## tetragonal ZnGa₃HgTe₃As₅ (space group P4₁)
ML-r2SCAN+rVV10 results
directionally averaged lattice thermal conductivity κl at room temperature for a monoisotopic composition (Peierls–Boltzmann equation, r2SCAN): 1.7 W/(m·K)

## SrZrO₃/Pb₀.₅Sr₀.₅HfO₃, (001) orientation, at the in-plane lattice constant of BaZrO₃
an ML model of a dielectric-dependent hybrid with spin–orbit coupling results
remark: this method failed a lab check
valence band offset Ev(SrZrO₃) − Ev(Sr₀.₅Pb₀.₅HfO₃): -1.1 eV

## cubic Li₈Mn₇Al₁₂Fe (space group Fm3̄m)
ML-r2SCAN results
incompressibility: 67 GPa

## monoclinic LiBiO₂ (space group C2/c), T = 300 K
ML-r2SCAN results
isotopically pure lattice thermal conductivity: 2.0 W/(m·K)

## Hf₂N₂O₉/GaN stack
ML-r2SCAN with hybrid band edges results
remark: a learned potential made the glass; this method failed a lab check
conduction band offset Ec(Hf₂N₂O₉) − Ec(GaN): 1.9 eV

## trigonal Cd₃Te₂S (space group P3m1), N substituting for S (NS)
an ML model of the study of a defect (r2SCAN+rVV10, against HSE06's band edges) results
remark: further charges may be stable
E_f(defect) at EF = (EV + EC)/2 for the most favorable chemical potentials: 2.8 eV

## Zn0.5625Cd0.4375S/In0.625Al0.375P on Al0.6875Ga0.3125P(001)
ML-HSE06 with spin–orbit coupling results
remark: this method failed a lab check
conduction band offset Ec(In₀.₆₂₅Al₀.₃₇₅P) − Ec(Zn₀.₅₆₂₅Cd₀.₄₃₇₅S): 0.2 eV

## non-crystalline AsSbTeSe (atomic ratio As:Sb:Te:Se = 7:4:12:77)
ML-r2SCAN+D3 results
remark: a learned potential made the glass
energy of formation: 0.1 eV atom⁻¹

## BaAgP(0001) [P6₃/mmc]/BN(110) [F4̄3m]
ML-r2SCAN+rVV10 results
remark: this method failed a lab check
work of separation per unit area: 0.5 J m⁻²

## orthorhombic Mn₁₀Ga₃Au₂O₂₀ (space group Imma)
ML-r2SCAN+U results
effective hole mass: 4 m_e

## monoclinic TaCO₃ (space group C2/c)
ML-HSE06 results
optical dielectric constant: 4.8

## I-42d CuAlS2(101) on Fm-3m Li2S(110)
ML-r2SCAN+rVV10 with HSE06 band edges results
valence band offset Ev(CuAlS₂) − Ev(Li₂S): 1.2 eV